Machine-learning estimates for possibly hypothetical materials.

[ML-DFT (r2SCAN)] K in Rh at 700 K: grain-boundary segregation free energy ΔG_seg = -1.71 eV